ML-r²SCAN gives Y2Th2Mn2Co9Ni9 [P-3, trigonal] a B0 of 142 GPa. an ML model of a dielectric-dependent hybrid + SOC predicts that β-In0.25Ga1.75O3/β-Al1.5Ga0.5O3 on β-Al0.25In0.5Ga1.25O3(010) (remark: this method failed a lab check) has a ΔEv (β-In0.25Ga1.75O3 relative to β-Al1.5Ga0.5O3) of 0.1 eV. ML-r2SCAN+U gives Rb2CdPu3O12 [P-1, triclinic] a mh* of 11 mₑ. ML-r2SCAN+rVV10 gives PbSc2S2 [P3m1, trigonal] a predicted energy gap of 0.0 eV. ML-r²SCAN gives BaO2S [P-421m, tetragonal] an electronic part of the relative permittivity at the r²SCAN level of 3.4. ML-r2SCAN+rVV10 predicts that amorphous antimony-phosphorus-sulfur (3 at.% Sb, 38 at.% P and 59 at.% S) (remark: a learned potential made the glass) has an elastic modulus (E) of 13 GPa. ML-r²SCAN predicts that KLiGdNbO5 [P4/nmm] (at 300 K) has an isotopically pure lattice thermal conductivity of 3.0 W/mK. ML-r²SCAN gives the dilute limit of Pd doping in fcc Cu an E_sol relative to the pure solute element of -0.3 eV. ML-HSE predicts that Cs2Ag3GaS4 [Ibam, orthorhombic] has a predicted energy gap of 2.8 eV. ML-r²SCAN gives a-Si28.9Y5.3Mg3.4O49.4N13.1 (remark: a learned potential made the glass) a predicted bandgap with tail states of 3.8 eV. ML-r2SCAN+rVV10 gives the Li (110)/YVO4 (110) interface (remark: this method failed a lab check) an interfacial work of separation of 1.4 J/m². ML-r²SCAN predicts that a neutral Te monovacancy (V_{Te}) in AuGaTe2 [I-42m, tetragonal] (tellurium-rich environment) has a formation energy E_f of 2.0 eV. ML-r²SCAN predicts that a-Zn13.2In11.1Ga11.1Al7.2O57.4 (remark: a learned potential made the glass) has a low-frequency dielectric constant of 13. ML-HSE predicts that the (102) C13H17NO surface [P21, monoclinic] (from the bulk band edges) has an ionization energy of 5.9 eV. ML-r²SCAN predicts that amorphous Hf33Ge12Se55 (remark: a learned potential made the glass) has a low-frequency dielectric constant of 18. ML-r2SCAN+rVV10 with HSE06 band edges predicts that Br incorporated on the S sublattice (Br_{S}) in AgBiP2S6 [P-1, triclinic] (in the growth environment that most promotes this defect) (remark: further charges may be stable) has a formation energy ΔEf with the Fermi level at the center of the bandgap of 0.8 eV.